junction between Ga₀.₇₅In₀.₂₅As and Al₀.₁₂₅In₀.₈₇₅As on a (001) GaSb substrate | ML-HSE06+SOC (remark: this method failed a lab check) | ΔE_c (second layer relative to the first layer) 0.07 eV
amorphous Al75La21Si4 oxide | ML-DFT-r2SCAN (remark: a learned potential made the glass) | estimated band gap E_g including band-tail states 4.16 eV
Sr2Ta3O8Ga2 in Pnnm | ML-DFT-r2SCAN | electron effective mass m* 0.87 m0
ordered HgSb₀.₂₅P₀.₇₅ in Pc, No. 7 | ML-r²SCAN+rVV10 | E_f 0.06 eV atom⁻¹
HfTm₃DyTe₂O₁₂ in P2₁2₁2₁, No. 19 | an ML model of an optimally tuned hybrid with spin-orbit coupling (remark: 4f levels left out) | estimated electronic band gap 4.75 eV
largely disordered LaRe/hafnium silicate interface | ML-DFT-r2SCAN (remark: a learned potential made the glass; this method failed a lab check) | metal gate effective work function 3.60 eV
amorphous Nb84Ga16 oxide | ML-r²SCAN+rVV10 (remark: a learned potential made the glass) | formation energy per atom -2.73 eV atom⁻¹
Au (gold) in Fm3̄m, No. 225, dilute limit of Y doping | ML-DFT-r2SCAN | E_sol relative to the pure solute element -2.72 eV
Ga₃Eu in Pm3̄m, No. 221 | ML-DFT-r2SCAN | bare plasma frequency ω_pl 4.78 eV
Zr₃Y₄O₁₂ in P1, No. 1, neutral vacant O site, O-rich | ML-DFT-r2SCAN | ΔE_f 6.49 eV
Zr₂BiO₂ in I4/mmm, No. 139, migration of the O interstitial, path: the easiest | ML-r²SCAN on a learned potential's paths | migration barrier 0.84 eV
zirconium diselenide monolayer in contact with nickel(111) | ML-r²SCAN+rVV10 | W_ad (unrelaxed) 1.33 J/m2